single-layer WSe₂/Zn(0001) by ML-r2SCAN+rVV10 → unrelaxed work of adhesion 0.4 J m⁻²